# Surrogate-model predictions for possibly hypothetical materials (not calculations)

HoTi₂As₂ in #139 by ML-r2SCAN => G 58 GPa
AgHg₂AlS₄ in #20 by ML-r2SCAN+rVV10 => G 15.8 GPa